crystal & space group & system & theory & remark & result \\
\hline
rhombohedral N₆OZr₆ & R3m, #160 & - & ML-r2SCAN meta-GGA & - & formation energy per atom -2.04 eV per atom \\
tetragonal Na₄O₅Te & I4, #79 & - & ML-r2SCAN and HSE06 & - & static dielectric constant κ 7.7 \\
boron in aluminum at 800 K & - & - & ML-r2SCAN meta-GGA & - & intergranular segregation free energy -0.77 eV \\
monoclinic KSe₂ & Cc, #9 & (010) face & ML-r2SCAN+rVV10 & - & surface formation energy 0.27 J/m^2 \\
rhombohedral Cu₃Nb₄ & R3̄m, #166 & - & ML-r2SCAN meta-GGA & - & G-modulus 51 GPa \\
triclinic C₂HgMg₂O₉Zn₂ & P1, #1 & T/K = 300 & ML-r2SCAN+rVV10 & - & lattice thermal conductivity without isotope scattering 2.72 W/(m K) \\
P2O5 & Cc & - & ML-r2SCAN meta-GGA & - & ion-clamped dielectric constant 2.51 \\
Pd(001) on SiC(11−20) (4H structure) & - & - & ML-r2SCAN+rVV10 with HSE06 band edges & - & barrier height Φ_Bn 1.81 eV \\
CaGa2As2 & R-3m & Ge on As's site & ML-r2SCAN with HSE06 band edges & further charges may be stable & (0/-) thermodynamic transition level above the valence band edge 0.00 eV \\
orthorhombic AuGa₁₅Ir₂₄La₈ & Cmm2, #35 & - & ML-r2SCAN meta-GGA & - & bare plasma frequency ω_pl 2.30 eV \\
Na(110)–orthorhombic perovskite-structured LaScO₃(100) interface & - & - & ML-r2SCAN+rVV10 & this method failed a lab check & work of separation 0.64 J/m^2 \\
tetragonal Bi₁₂CO₂₀ & I4̄, #82 & (001) face & ML-r2SCAN meta-GGA & - & IP 5.21 eV \\
tetragonal PtS & P4₂/mmc, #131 & lithium interstitial defect & ML-DD-RSH-CAM & further charges may be stable & (+/0) thermodynamic transition level above the valence band edge 1.66 eV \\
amorphous Hf84Si9Zr7 oxynitride with 31% N & - & - & ML-r2SCAN meta-GGA & a learned potential made the glass & dielectric constant κ (static) 21.6 \\
triclinic BrLuMoO₄ & P1̄, #2 & (010) face, from the bulk band edges & ML-r2SCAN meta-GGA & - & IP 7.50 eV \\
amorphous Si₀.₇B₀.₂₁Al₀.₀₉O₀.₅₀₅N₀.₈₉₇ & - & - & ML-r2SCAN+rVV10 & a learned potential made the glass & E_form -1.63 eV per atom \\
LaOCl(001) contacted by Co₂Al₉(001) & - & - & ML-r2SCAN+rVV10 with HSE06 band edges & this method failed a lab check & barrier height Φ_Bn 1.34 eV \\
CuMgIn4S8 & Immm & - & ML-r2SCAN meta-GGA & - & ħω_p (r²SCAN) 1.24 eV \\
cubic ordered Ga₀.₇₅Al₀.₂₅Sb & P4̄3m, #215 & substitutional nitrogen impurity at the antimony site, growth conditions giving the lowest defect formation energy & ML-r2SCAN+rVV10 with HSE06 band edges & further charges may be stable & formation energy with the Fermi level at midgap 3.53 eV \\
Ba6Mg6Ti4Ag2Pt & R-3m & - & ML-r2SCAN meta-GGA & - & K_0 27.2 GPa \\
amorphous SiO2/HfO2 with an oxide layer of 50% Al and 50% B & - & - & ML-r2SCAN meta-GGA & a learned potential made the glass; this method failed a lab check; the HfO2 is largely crystalline & shift in threshold voltage 0.027 V \\
La2PtGa5 & C222 & - & ML-r2SCAN meta-GGA & - & formation energy per atom -0.82 eV per atom \\
monoclinic As₂O₆Pt & C2, #5 & - & ML-r2SCAN meta-GGA & - & static dielectric constant κ 6.8 \\
bcc W(110)/SrTiO₃(100) interface & - & - & ML-r2SCAN+rVV10 & this method failed a lab check & work of separation 2.35 J/m^2 \\
cubic Hf₃NTa & Pm3̄m, #221 & (221) face & ML-r2SCAN meta-GGA & - & electron work function 3.66 eV \\
tetragonal BaRh₃Zr₂ & P4/mmm, #123 & (001) face & ML-r2SCAN meta-GGA & - & surface formation energy 0.56 J/m^2 \\
monoclinic ordered NiMo₀.₆W₀.₄O₄ & P2₁/c, #14 & - & ML-PBE0 & - & predicted band gap E_g 4.92 eV \\
amorphous 61B₂O₃-25Li₂O-14La₂O₃ (mol%) & - & - & ML-r2SCAN+rVV10 & a learned potential made the glass & E 61 GPa \\
monoclinic MgN₂O₆ & C2/m, #12 & vacant nitrogen site & ML-HSE06 hybrid DFT & further charges may be stable & (0/-) thermodynamic transition level above the valence band edge 3.63 eV \\
BaRaRhGa & R3m & - & ML-r2SCAN+rVV10 & - & G-modulus 5.0 GPa \\
crystalline Hf3Mg on amorphous HfSiO4 & - & - & ML-r2SCAN meta-GGA & a learned potential made the glass & work of adhesion W_ad for rigid separation 2.85 J/m^2 \\
amorphous Ga₂₀Si₃₂Sb₆S₄₂ & - & - & ML-HSE06 hybrid DFT & a learned potential made the glass & predicted band gap (tail states excluded) 2.18 eV \\